Learned estimates of DFT results for possibly hypothetical materials (not simulated directly)

Within ML-r2SCAN+rVV10, In(101) deposited on Li2CeN2(0001) (remark: this method failed a lab check) is found to have an interfacial work of separation of 0.82 J m⁻².